| compound | symmetry | case | functional | formation energy [eV] |
|---|---|---|---|---|
| C9H15NO | P21 | neutral oxygen vacancy (V_O), O-rich growth conditions | ML-r2SCAN | 3.36 |
| Co2 Pt1 | P4/mmm | neutral platinum vacancy (V_Pt), Pt-rich growth conditions | ML-r2SCAN | 1.94 |